Estimated by a model fitted to DFT

BaAl2O4(0001) on top of InAs(111)A by ML-estimated r2SCAN+rVV10 -> work of separation per unit area 0.99 J/m²
BaPd(010) on top of Cu15Si4(110) by ML-estimated r2SCAN+rVV10 -> work of separation per unit area 1.87 J/m²
I4/mmm NbPd3(112) on P63/mmc Tm(10-10) by ML-estimated r2SCAN+rVV10 -> work of separation per unit area 3.58 J/m²
Fm-3m Al(111) on F-43m LiZnN(110) by ML-estimated r2SCAN+rVV10 (remark: this method failed a lab check: work of separation) -> work of separation per unit area 1.74 J/m²